# Estimates from a network trained on simulations for known or invented materials

With ML-HSEsol, we obtain for Rb4LiSn8TeI3Cl16 in P1 an electronic part of the relative permittivity (ε$_{el}$) of 4.17.
Calculations on monoclinic InTaO(100) in Cm, #8 with ML-r²SCAN yield a surface energy of 0.66 J m⁻².